Estimates for ideal, clean interfaces

[estimated r2SCAN+rVV10] tetragonal zirconium monosulfide (001)/cubic copper(I) chloride (110) (remark: this method failed a lab check: work of separation): work per unit area to separate the interface into two free surfaces = 0.53 J/m2
[estimated r2SCAN+rVV10] trigonal GST (0001)/hexagonal silicon nitride (10-10): work per unit area to separate the interface into two free surfaces = 0.75 J/m2
[estimated r2SCAN+rVV10] P63/mmc Co(0001) on P21/c As2Se3(010) (remark: this method failed a lab check: work of separation): work per unit area to separate the interface into two free surfaces = 1.84 J/m2
[estimated r2SCAN+rVV10] orthorhombic rhodium(III) oxide (100)/hexagonal aluminum nitride (11-20): work per unit area to separate the interface into two free surfaces = 3.94 J/m2
[estimated r2SCAN+rVV10] trigonal tantalum hemicarbide (01-11)/delafossite PtCoO2 (01-12): work per unit area to separate the interface into two free surfaces = 3.34 J/m2
[estimated r2SCAN+rVV10] Pm-3m ThTe(111) on P-62m Pd2Si(0001): work per unit area to separate the interface into two free surfaces = 3.03 J/m2
[estimated r2SCAN+rVV10] H-phase Ti2AlN (10-10)/tetragonal niobium tetratelluride (110): work per unit area to separate the interface into two free surfaces = 1.08 J/m2
[estimated r2SCAN+rVV10] P6/mmm HfB2(0001) on P21/m V2O5(001) (remark: this method failed a lab check: work of separation): work per unit area to separate the interface into two free surfaces = 4.81 J/m2
[estimated r2SCAN+rVV10] cubic lithium bromide (110)/rhombohedral bismuth ferrite (11-20): work per unit area to separate the interface into two free surfaces = 1.13 J/m2
[estimated r2SCAN+rVV10] P63/mmc Hf2S(0001) on Fd-3m HfMo2(100): work per unit area to separate the interface into two free surfaces = 4.16 J/m2
[estimated r2SCAN+rVV10] V(110) on Sr2TiO4(001) (K2NiF4 structure) (remark: this method failed a lab check: a work of adhesion's change between two substrates): reversible work per unit area to separate the interface into two free surfaces = 1.59 J/m2
[estimated r2SCAN+rVV10] Pnma ZrGe(001) on Pbam Y4C5(100): work per unit area to separate the interface into two free surfaces = 1.48 J/m2
[estimated r2SCAN+rVV10] tetragonal thallium indium diselenide (100)/orthorhombic Sr2PdO3 (001): work per unit area to separate the interface into two free surfaces = 0.37 J/m2
[estimated r2SCAN+rVV10] α-Ti3SiC2 (0001)/rhombohedral RbHoSe2 (0001) (remark: this method failed a lab check: work of separation): work per unit area to separate the interface into two free surfaces = 0.45 J/m2
[estimated r2SCAN+rVV10] face-centered cubic gold (111)/cubic K2Pt (111) (remark: this method failed a lab check: work of separation): work per unit area to separate the interface into two free surfaces = 0.74 J/m2
[estimated r2SCAN+rVV10] tetragonal V8N (100)/cubic vanadium nitride (100): work per unit area to separate the interface into two free surfaces = 4.53 J/m2
[estimated r2SCAN+rVV10] tetragonal Ba3In2O6 (001)/rhombohedral LaCuO2 (01-12): work per unit area to separate the interface into two free surfaces = 0.78 J/m2
[estimated r2SCAN+rVV10] tetragonal Zr9S2 (001)/W5Si3-type pentavanadium trisilicide (100): work per unit area to separate the interface into two free surfaces = 4.22 J/m2
[estimated r2SCAN+rVV10] cubic rubidium fluoride (100)/chalcopyrite magnesium germanium phosphide (001): work per unit area to separate the interface into two free surfaces = 0.22 J/m2
[estimated r2SCAN+rVV10] hexagonal BaAgP (0001)/hexagonal magnesium telluride (10-10): work per unit area to separate the interface into two free surfaces = 0.96 J/m2
[estimated r2SCAN+rVV10] zinc (0001)/niobium disilicide (0001) (C40 structure) interface (remark: this method has passed no lab check, and failed one on pairs that react): reversible work per unit area to separate the interface into two free surfaces = 2.17 J/m2
[estimated r2SCAN+rVV10] orthorhombic platinum silicide (011)/cubic YZn (111): work per unit area to separate the interface into two free surfaces = 3.17 J/m2
[estimated r2SCAN+rVV10] rhombohedral calcium cyanamide (11-20)/orthorhombic zinc silicon nitride (100): work per unit area to separate the interface into two free surfaces = 1.35 J/m2
[estimated r2SCAN+rVV10] Pm-3n Nb3Pt(100) on R3m InSe(0001) (remark: this method failed a lab check: work of separation): work per unit area to separate the interface into two free surfaces = 1.86 J/m2
[estimated r2SCAN+rVV10] P-421c Pd4S(001) on I4/mmm Gd2BiO2(101): work per unit area to separate the interface into two free surfaces = 2.33 J/m2
[estimated r2SCAN+rVV10] Ag(001) on Sn-ended CaSnO3(010) (orthorhombic perovskite structure) (remark: this method failed a lab check: a work of adhesion's change between two substrates): reversible work per unit area to separate the interface into two free surfaces = 1.22 J/m2
[estimated r2SCAN+rVV10] fcc copper (100)/cubic beryllium selenide (100) (remark: this method failed a lab check: work of separation): work per unit area to separate the interface into two free surfaces = 1.55 J/m2
[estimated r2SCAN+rVV10] orthorhombic Pd3S (110)/trigonal tin disulfide (0001) (remark: this method failed a lab check: work of separation): work per unit area to separate the interface into two free surfaces = 1.08 J/m2
[estimated r2SCAN+rVV10] P63/mmc Zr3Al3C5(0001) on I41md TaP(101): work per unit area to separate the interface into two free surfaces = 2.76 J/m2
[estimated r2SCAN+rVV10] cubic zirconium nitride (100)/trigonal tin diselenide (0001) (remark: this method failed a lab check: work of separation): work per unit area to separate the interface into two free surfaces = 1.55 J/m2
[estimated r2SCAN+rVV10] tetragonal diiron boride (001)/hexagonal zinc (0001): work per unit area to separate the interface into two free surfaces = 3.12 J/m2
[estimated r2SCAN+rVV10] orthorhombic Sr2SnS4 (100)/tetragonal copper aluminum disulfide (110): work per unit area to separate the interface into two free surfaces = 0.8 J/m2